{"compound": "Pd6Al2ScCa6", "space_group": "Pcca", "method": "ML-r2SCAN meta-GGA", "estimated bandgap energy [eV]": 0.0}
{"compound": "Rh2ZnMg6", "space_group": "P42/mnm", "method": "ML-r2SCAN meta-GGA", "intraband plasma frequency [eV]": 4.7}
{"compound": "fcc Cu(111) contact to tetragonal MgH2(100)", "method": "ML-r2SCAN+rVV10 with HSE06 band edges", "remark": "this method failed a lab check", "n-type SBH [eV]": 1.6}
{"compound": "amorphous Sn41Sb39In20 oxide", "method": "ML-r2SCAN+rVV10", "remark": "a learned potential made the glass", "ρ [g/cm^3]": 6.4}
{"compound": "CaCo2SbN", "space_group": "Cmcm", "method": "ML-r2SCAN meta-GGA", "estimated bandgap energy [eV]": 0.0}
{"compound": "CaSiO3", "space_group": "C2/c", "system": "(11-2) surface, from the bulk band edges", "method": "ML-HSE06 hybrid DFT", "valence band maximum below the vacuum level [eV]": 8.4}
{"compound": "crystalline V3Hf on ZrO2", "method": "ML-r2SCAN meta-GGA", "remark": "a learned potential made the glass; this method failed a lab check", "WF_eff [eV]": 3.6}
{"compound": "Sr5(AsO3)3Cl", "space_group": "C2221", "method": "ML-r2SCAN meta-GGA", "static dielectric constant ε_0": 11}
{"compound": "crystalline Ag3Ti on HfSiO4", "method": "ML-r2SCAN meta-GGA", "remark": "a learned potential made the glass", "unrelaxed work of adhesion [J/m^2]": 1.4}
{"compound": "ordered NbAlGe0.5Si0.5", "space_group": "Pmma", "method": "ML-r2SCAN meta-GGA", "formation energy [eV/atom]": -0.4}
{"compound": "amorphous Si–B–O–N (29.2 at.% Si, 6 at.% B, 59.6 at.% O and 5.2 at.% N)", "method": "ML-r2SCAN+rVV10", "remark": "a learned potential made the glass", "formation energy [eV/atom]": -2.7}
{"compound": "CaLaAlTi glass (atomic ratio Ca:La:Al:Ti = 44:22:18:16)", "method": "ML-r2SCAN meta-GGA", "remark": "a learned potential made the glass", "ρ [g/cm^3]": 3.0}